ML-DFT-r2SCAN predicts that Cs3KZn2H8 (space group P-3m1) has an ε$_{inf}$ of 2.87.

ML-r2SCAN+U and HSE06 gives BaF$_4$MoS (space group P3m1, #156) an ε$_{inf}$ of 3.35.

ML-DFT-r2SCAN predicts that CaLaO$_6$ScZr (space group C2/m, #12) has an ε$_{inf}$ of 4.43.

ML-DFT-r2SCAN predicts that AcO$_4$Rb$_2$Y (space group P2/m, #10) has an ε$_{inf}$ of 3.51.

ML-DFT-HSE06 predicts that CaSb2O6 (space group P-31m) has an ε$_{inf}$ of 3.24.

ML-DFT-HSE06 predicts that Cr$_2$Se$_4$V (space group C2/m, #12) has an ε$_{inf}$ of 10.1.

ML-DFT-r2SCAN gives ErLi$_3$O$_3$ (space group P6$_3$/m, #176) an ε$_{inf}$ of 3.23.

ML-DFT-r2SCAN predicts that Cs3Zn2F7 (space group I4/mmm) has an ε$_{inf}$ of 2.46.

ML-DFT-r2SCAN gives Al$_{12}$IInNa$_2$O$_{26}$ (space group P2$_1$/c, #14) a r2SCAN high-frequency relative permittivity of 3.19.

ML-DFT-HSE06 predicts that SrHF3 (space group Pnma) has an ε$_{inf}$ of 2.04.

ML-DFT-r2SCAN predicts that Al$_4$O$_{15}$Sr$_6$Y$_2$ (space group C2, #5) has an ε$_{inf}$ of 3.28.

ML-DFT-r2SCAN gives FrVH4C7Cl7 (space group P2/m) a r2SCAN high-frequency relative permittivity of 3.03.